Machine-learning estimates, not calculations

crystal & space group & system & method & charge-neutral pair binding energy [eV] \\
\hline
HfZrO4 & Pc & single Y atom replacing Hf with a vacancy left by a missing Zr atom as its nearest neighbour, an ordered alloy & surrogate HSE06 & 0.93 \\